Within ML-HSE06 on a learned potential's paths, vacancy-mediated aluminum self-diffusion in triclinic Cs12Al3In5Sb12 [P-1] (ion charge: 3, path: the easiest) is found to have a migration barrier E_m of 1.27 eV.
Within ML-r2SCAN+rVV10, amorphous Sn58Ba22Si20 oxide (remark: a learned potential made the glass) is found to have a ρ of 5.42 g cm⁻³.
LiScCoSb [F-43m] was studied in ML-HSE06, where its high-frequency dielectric constant equals 17.7.
Within ML-r2SCAN, tetragonal Ca2GaP2 [I4/mmm] is found to have a formation energy of -0.98 eV/atom.
Within ML-r2SCAN, a neutral missing oxygen atom (v_O) in tetragonal Gd4Ni3O10 [I4/mmm] (O-rich chemical potentials) is found to have a formation energy of 2.08 eV.
monoclinic Cu6NiPb2O9 [C2] was studied in ML-r2SCAN+U, where its bulk modulus B equals 103 GPa.
NbCoSrZn [F-43m] was studied in ML-r2SCAN, where its shear elastic modulus equals 31.3 GPa.
the AlGaN2(0001)/PtCoO2 interface was studied in ML-r2SCAN, where its energy per unit interface area equals -2.18 J/m².
BaCr2RuO6 [P312] was studied in ML-r2SCAN+U, where its predicted band-gap energy equals 0.64 eV.
Within ML-HSE06, a strontium dopant on an aluminum site (Sr_Al) in tetragonal aluminum nitride [P42/mnm] (remark: further charges may be stable) is found to have a (+/0) thermodynamic transition level above the valence band edge of 0.62 eV.
Within ML-r2SCAN, ScOF [P-6m2] (temperature: 300) is found to have an average LTC at 300 K excluding isotope scattering, from r2SCAN Boltzmann transport calculations of 14.2 W/m·K.
Within ML-HSE06 with spin–orbit coupling, InAs0.5P0.5/Al0.875Ga0.125As0.3125P0.6875 on GaSb(001) (remark: this method failed a lab check) is found to have a valence band discontinuity ΔE_v (positive if higher in InAs0.5P0.5) of 0.08 eV.
Within ML-r2SCAN, non-crystalline Ca79Ti11Mg7La3 (remark: a learned potential made the glass) is found to have a formation energy per atom of 0.13 eV/atom.
Within ML-r2SCAN, the (211) surface of La3YNb6Pd6 [P4/mmm] is found to have a WF of 3.39 eV.
non-crystalline Sn38La34Ag28 was studied in ML-r2SCAN+rVV10 (remark: a learned potential made the glass), where its ρ equals 7.05 g cm⁻³.
Within ML-r2SCAN+rVV10 with HSE06 band edges, monolayer PtS2 on NbC(100) (remark: this method failed a lab check) is found to have a Φ_Bn of 0.70 eV.
the 3C-SiC(110)/Hf2Pd interface was studied in ML-r2SCAN with HSE06 band edges (remark: this method failed a lab check), where its Φ_Bn equals 0.36 eV.
rhombohedral Li2MnSnF12 [R-3] was studied in ML-r2SCAN, where its shear elastic modulus equals 17.4 GPa.
Nb8In3Co [I4/mcm] was studied in ML-r2SCAN (remark: without LO-TO splitting), where its highest-frequency Γ mode without LO–TO splitting equals 282 cm-1.
monoclinic Li6AlBiSO5 [P21] was studied in ML-r2SCAN, where its conduction-band effective mass equals 1.04 m_0.
P-3m1 SiTe2(01-11) on I41/amd ScVO4(110) was studied in ML-r2SCAN+rVV10 with HSE06 band edges (remark: this method failed a lab check), where its Φ_Bn equals 0.39 eV.
Within ML-r2SCAN, Co3Ru deposited on ZrO2 (remark: a learned potential made the glass) is found to have a work per unit area to separate the interface without relaxation of 2.03 J/m².
tetragonal TiNbPdAu [P4mm] was studied in ML-r2SCAN, where its plasma frequency equals 4.13 eV.
Within ML-r2SCAN, Si0.71Y0.29O1.01N0.57 glass (remark: a learned potential made the glass) is found to have a static dielectric constant ε_0 of 10.0.
The (010) face of monoclinic Ag2ZnGeSe4 [Pc] was studied in ML-r2SCAN+rVV10, where its valence band maximum below the vacuum level equals 5.81 eV.
Cl2SnF12 [P-1] was studied in ML-r2SCAN and r2SCAN+rVV10, where its ε_s equals 4.78.
P42/mnm ZnSb2O6(100) on an I-42m Zr3GeO8(001) substrate was studied in ML-r2SCAN+rVV10 with HSE06 band edges, where its valence band discontinuity ΔE_v (positive if higher in ZnSb2O6) equals -0.17 eV.
Within ML-r2SCAN, orthorhombic In8Ga10Rh12O45 [Pbca] is found to have a predicted band-gap energy of 1.26 eV.
Sn(100) on ZnF2(100) (rutile structure) was studied in ML-r2SCAN+rVV10 (remark: this method failed a lab check), where its work of separation equals 0.30 J/m².
tetragonal MoPd6Au [P4/mmm] was studied in ML-r2SCAN, where its predicted band-gap energy equals 0.00 eV.
Ga deposited on Al2O3 was studied in ML-r2SCAN (remark: a learned potential made the glass), where its work per unit area to separate the interface without relaxation equals 0.68 J/m².
amorphous Hf42Zr32Al22Y4 oxide was studied in ML-r2SCAN (remark: a learned potential made the glass), where its static dielectric constant ε_0 equals 18.6.